- rhombohedral Al2O3(0001)/Cu2ZnSiS4(110) interface: ML-r2SCAN+rVV10 with HSE06 band edges band offset VBM(Al2O3) − VBM(Cu2ZnSiS4) -2.4 eV
- P42/mnm TiO2(100) on C2/c V2Se9(110): ML-r2SCAN+rVV10 with HSE06 band edges band offset VBM(TiO2) − VBM(V2Se9) -2.1 eV
- P-3m1 BaMg2Bi2(10-11) on R-3m RbDyO2(0001): ML-r2SCAN+rVV10 with HSE06 band edges (remark: 4f levels left out) band offset VBM(BaMg2Bi2) − VBM(RbDyO2) -0.3 eV
- R-3c GaBO3(10-11) on Pm-3m BaZrO3(100): ML-r2SCAN+rVV10 with HSE06 band edges band offset VBM(GaBO3) − VBM(BaZrO3) -1.6 eV